Output of a DFT surrogate for real and hypothetical materials (not first-principles results)

1. (010)-oriented LaAlS₃ surface (space group P2₁/c, No. 14), from the bulk band edges: ML-r2SCAN+rVV10 ionisation energy 6.27 eV
2. DyNbO4 (space group R-3), (01-12) surface, from the bulk band edges: ML-hybrid DFT (HSE06) (remark: 4f levels left out) ionisation energy 8.10 eV
3. (11-20)-oriented BeAlAsTe surface (space group P6₃mc, No. 186), from the bulk band edges: ML-hybrid DFT (HSE06) ionisation energy 5.55 eV
4. (001)-oriented NiMoO₄ surface (space group Cmcm, No. 63), from the bulk band edges: ML-r2SCAN+U ionisation energy 7.31 eV